# Values estimated by a neural network for real and hypothetical materials

When TaB2 on InGaP2(001) is calculated with ML-r2SCAN, the interfacial energy σ is 0.96 J/m2.
When the interface between WC and Si(110), with Er segregation is calculated with ML-r2SCAN, the interfacial energy σ is 1.48 J/m2.
We ran ML-r2SCAN on the interface between HfRu and SiGe(110) and found that its interfacial energy σ is 0.95 J/m2.
When the interface between CrB2 and ZnO(0001) is calculated with ML-r2SCAN, the interfacial energy σ is 1.42 J/m2.
We ran ML-r2SCAN on Zr3Au on GaAs(001) and found that its interfacial energy σ is -0.54 J/m2.
We ran ML-r2SCAN on NbGa3 on β-Ga2O3(001) and found that its interfacial energy σ is 1.50 J/m2.
When NbCrN on CdSe(10-10) is calculated with ML-r2SCAN, the interfacial energy σ is 0.06 J/m2.
When the interface between Rh3Te2 and Ga2AsSb(001) is calculated with ML-r2SCAN, the interfacial energy σ is 0.22 J/m2.
When the interface between La3Sn7 and AlGaN2(000-1) is calculated with ML-r2SCAN, the interfacial energy σ is 1.18 J/m2.
When the interface between ZrZn2 and InGaAs2(001) is calculated with ML-r2SCAN, the interfacial energy σ is 0.04 J/m2.
When the interface between YIr and 4H-SiC(000-1) is calculated with ML-r2SCAN, the interfacial energy σ is 1.26 J/m2.
When NiGa on 4H-SiC(0001) is calculated with ML-r2SCAN, the interfacial energy σ is 1.63 J/m2.
When the interface between Zr2Rh and F-terminated diamond(110) is calculated with ML-r2SCAN, the interfacial energy σ is -3.97 J/m2.
When the interface between TiH2 and ZnSe(110) is calculated with ML-r2SCAN, the interfacial energy σ is 0.76 J/m2.
We ran ML-r2SCAN on the interface between VPt and AlSb(001) and found that its interfacial energy σ is 0.34 J/m2.
When the interface between ScGa and H-terminated diamond(111) is calculated with ML-r2SCAN, the interfacial energy σ is 0.29 J/m2.